# Predictions of a model fitted to DFT for possibly hypothetical materials (not calculations)

an ML model of the study of adsorption in HSE06 (starting from r2SCAN's structures) run on (111) SnIn2O3F2 surface (No. 1) finished: adsorption energy of H by HSE06 = -0.20 eV
ML-r2SCAN meta-GGA run on YPdGe2 (Cmcm) finished: estimated band gap = 0.00 eV